Estimated by a model fitted to DFT

According to estimated r2SCAN+rVV10, TbAs(100) (Fm-3m) grown on Pb(110) (Fm-3m) has a W_sep of 0.68 J/m².
According to estimated r2SCAN+rVV10, Cu3Al(100) (Pmmn) grown on SnSe(100) (Pnma) (remark: this method failed a lab check: work of separation) has a W_sep of 0.92 J/m².